Estimates, from a fitted model

# ML-estimated cell parameter c [Å]; ML-estimated tensile modulus [gigapascals]; ML-estimated polycrystalline bulk modulus [GPa]; ML-estimated θ_D [kelvins]
GeSb4Se0.2Te6.8 [P-3m1] = 24.81, 49, 36, 170
SrCoMgAs2 [I4/mmm] = 10.96, 80, 54, 270
Ho$_2$Se$_3$H$_6$O$_{12}$ [R3c, rhombohedral] = 9.77, 55, 44, 310
Nb2SB0.49C0.51 [P63/mmc] = 12.66, 270, 200, 470
Cr$_2$Se$_3$O$_{12}$ [R$\bar{3}$, rhombohedral] = 18.47, 90, 54, 420
V$_3$YbO$_9$ [R$\bar{3}$, rhombohedral] = 8.14, 90, 65, 370
Mg$_4$Br$_6$O [P4$_2$/nmc, tetragonal] = 10.04, 36, 27, 220
Re2.5Si3Mo2.5 [I4/mcm] = 5.16, 320, 270, 370